In place of calculations or measurements, all entries below give a machine-learned model's estimate of what the named method would yield. Some random noise has been added.

Note on interstitial ruthenium held at a cluster of one Si substituted next to a vacancy in diamond-cubic germanium (Fd-3m, no. 227) (remark: all defects neutral): binding energy of the added interstitial with ML-HSE06 is about 4.8 eV.
The short answer is that the ML-HSE06 E$_b$ (neutral defects, energy released on pairing) for a pair made of Sb at the Te position and As at the Te position (Sb$_{Te}$–As$_{Te}$) in cubic zinc telluride is 0.65 eV.
In the ML-r2SCAN description of In(101) on Al-terminated LiAlO₂(101) with 0.89 ML of silicon between them (remark: not checked against measurements), the relaxed adhesion energy (work per area to split the interface, minimized over which surface keeps the impurity) is 0.9 J/m2.
Modelling a defect pair of La-site Pt and O-site Si in hexagonal lanthana (P-3m1) with ML-HSE06, one finds that the binding energy for neutral pair from neutral constituents (> 0 is attractive) is 4.3 eV.
Note on the vacancy-dopant cluster CSV in Si: total binding energy (neutral cluster relative to all its separate neutral parts, positive if bound) with ML-HSE06 is 3.5 eV.
The ML-HSE06 prediction for the binding energy (positive if they attract) (between neutral defects) of the vacancy-lanthanum pair (VSi–LaSi) in silicon-I is 3.56 eV.
The value we adopt for the ML-r²SCAN+rVV10 work of separation (relaxed, with the impurity staying on whichever surface gives the lower energy) of an overlayer of Pd(111) on NbN(001) with a sheet density of 6.2e14 hydrogen atoms per cm² at the buried interface (remark: this method has passed no lab check, and failed one on pairs that react) is 2.3 J/m2.
We report the ML-r2SCAN relaxed separation work (lower of the values for leaving the impurity on the film or on the substrate) for an overlayer of TiN(001) on rock salt-type TaN(001) with a sheet density of 1.3e15 oxygen atoms per cm² at the buried interface (remark: not checked against measurements) as 1.0 J/m2.
For the $\mathrm{Ni_{Si}}$-$\mathrm{H_{i}}$ associate in zinc-blende Si$_{0.5}$Ge$_{0.5}$ (F$\bar{4}$3m, ordered alloy), ML-HSE06 gives the binding energy E$_{b}$ for neutral defects (positive if bound) as 2.0 eV.
Question: For Ta on Sr's site next to interstitial Pt in tetragonal SrTiO3 (I4/mcm), what is the binding energy (positive if they attract) (between neutral defects) in ML-HSE06? Answer: 2.4 eV.
The ML-HSE06 functional places the binding energy E$_{b}$ (neutral defects, energy cost of separating the pair) for C$_\text{N}$-Bi$_\text{N}$ in BN (F$\bar{4}$3m, no. 216) at 2.7 eV.
The ML-HSE06 number for the binding energy (positive if they attract) (between neutral defects) of the tungsten-iron pair (W_i–Fe_i) in diamond cubic silicon (Fd-3m) is 1.17 eV.
The ML-HSE06 functional places the interstitial-to-cluster binding energy for Si-I containing an interstitial tantalum atom attached to the vacancy-centred Sb2V cluster (remark: all defects neutral) at 2.5 eV.
